Estimates for ideal, clean interfaces

crystal, functional, remark, ideal work of separation [J m⁻²]
orthorhombic Co2Si (101)/cubic CdS (111)B interface, surrogate r2SCAN+rVV10, this method failed a lab check: work of separation, 1.9
hexagonal WC (10-10)/orthorhombic BaCeO3 (010) interface, surrogate r2SCAN+rVV10, this method failed a lab check: work of separation, 1.5
I-42d CuPN2(101) on F-43m AlSb(100), surrogate r2SCAN+rVV10, -, 2.3
cubic YAg (111)/cubic LaB6 (111) interface, surrogate r2SCAN+rVV10, -, 1.8
Pm-3m NdCd(100) on I41/amd HfSiO4(101), surrogate r2SCAN+rVV10, this method failed a lab check: work of separation, 2.1
TiSi-terminated Mn5Si3-type Ti5Si3 (10−11) with a Zn (0001) overlayer, surrogate r2SCAN+rVV10, "this method has passed no lab check, and failed one on pairs that react", 2.4
P42/mnm MoO2(101) on Pm-3m BaMoO3(111), surrogate r2SCAN+rVV10, -, 3.1
hexagonal Ta4AlC3 (0001)/cubic RuAl (111) interface, surrogate r2SCAN+rVV10, -, 5.1